Estimates, from a fitted model

For each compound: ML-estimated work function [eV]; ML-estimated atomic volume Ω [Å³]; ML-estimated Debye temperature [K]; ML-estimated Young's modulus [GPa]
MgZn2-type ErTc2 3.42 18.0 246 118
Cr2NiSe4 5.09 18.1 262 94
Rb3BaMg2SbP2 2.32 32 216 38.1
Ga6SnTe5 4.90 28 192 49.3
CsRu2As2 1.89 24 217 68
ErLi3Se3 4.25 21 280 66
ORh14Sr13 2.42 24 215 71
HoO3P 4.46 13.1 389 118
Ni3O4 5.96 9.6 524 193
Ba0.49La0.51B6 2.59 10.5 807 342
Fe2RbSb2 1.58 25 196 46.2
O8Ta5 (C2/m, no. 12) 3.81 12.5 390 221
B2Gd 3.00 12.4 559 288
CoHN2 4.66 8.4 506 148
Sn1.38Hg0.62N2 4.87 14.6 334 169
As2SnSr2 3.40 29 246 68
Ba2SiSe4 4.13 30 186 40.2
Al0.01FeGe0.99 (P6/mmm) 4.70 14.0 410 183
RbSnBr3 4.56 36 135 20.2
Ag3I5Tl2 4.92 34 98.2 19.5
CeHg4.96B1.24 3.89 21 146 59
I6Rb2Se 5.13 41 109 15.0
CeN2 2.93 13.0 445 216
Bi2NiO4 5.15 14.7 252 79
Cl2CuH8O8Zr4 4.73 11.9 373 74
Bi1.77As0.23S1.85Se1.15 5.13 26 178 46.3
ZrS1.65Se0.35 5.29 23 262 63
Au7Pr3Si6 4.26 18.8 265 131
BiBr3O9 5.63 15.6 227 41.7
Ta0.9Nb0.1 4.32 18.0 252 178
PbSSr3 2.66 34 223 56
ZrS0.6Se1.4 5.28 24 232 60